Surrogate-model predictions

compound	method	remark	result
SrTl(110)/NiPS₃(001)	surrogate r2SCAN+rVV10	this method failed a lab check: work of separation	work of interfacial separation 0.79 J/m2
I4/mmm Pt2Si(112) on Pm-3m Pd3Sn(100)	surrogate r2SCAN+rVV10	-	work of interfacial separation 3.33 J/m2
BaMoO₃(110)/zinc-blende BN(110)	surrogate r2SCAN+rVV10	this method failed a lab check: work of separation	work of interfacial separation 1.52 J/m2
Ta₄AlC₃(0001)/Sr₂PdO₃(001)	surrogate r2SCAN+rVV10	this method failed a lab check: work of separation	work of interfacial separation 1.76 J/m2
ErMg(110)/CuAl₂(110)	surrogate r2SCAN+rVV10	-	work of interfacial separation 2.49 J/m2
Pd₃Sn(100)/t-ZrO₂(001)	surrogate r2SCAN+rVV10	this method failed a lab check: work of separation	work of interfacial separation 1.26 J/m2
SrVO₃(110)–Cu(111) interface	surrogate r2SCAN+rVV10	this method has passed no lab check, and failed one on pairs that react	work of separation (WoS) 1.09 J/m2
Pt3Sn(111) on WO2(111) (tugarinovite structure)	surrogate r2SCAN+rVV10	this method has passed no lab check, and failed one on pairs that react	work of separation (WoS) 1.83 J/m2
Zr₂Si(211)/Sn(110)	surrogate r2SCAN+rVV10	-	work of interfacial separation 2.3 J/m2
cubic CuI(110)/InTaO₄(110)	surrogate r2SCAN+rVV10	-	work of interfacial separation 0.47 J/m2
P63/mmc NiSb(10-11) on Fd-3m HfMo2(100)	surrogate r2SCAN+rVV10	-	work of interfacial separation 3.89 J/m2
ScNi₂(100)/LuVO₄(110)	surrogate r2SCAN+rVV10	this method failed a lab check: work of separation	work of interfacial separation 2.47 J/m2
VTc(111)/Ni₃Sn₄(001)	surrogate r2SCAN+rVV10	-	work of interfacial separation 3.53 J/m2
CuTe(001)/AgAlO₂(112̄0)	surrogate r2SCAN+rVV10	this method failed a lab check: work of separation	work of interfacial separation 0.4 J/m2
Ca₄As₂O(001)/Ba₂ZnBi₂(010)	surrogate r2SCAN+rVV10	-	work of interfacial separation 0.52 J/m2
FeCo(110)/LaCu₂(0001)	surrogate r2SCAN+rVV10	-	work of interfacial separation 3.05 J/m2